Compound, Space group, Method, CBM effective mass [m_0]
triclinic Na3Zr2GaNi2F18, "P-1, no. 2", ML-r²SCAN+U, 22.8
monoclinic Cs2Rb2Y4ZrPaS12, "C2/m, no. 12", ML-r²SCAN+rVV10, 1.12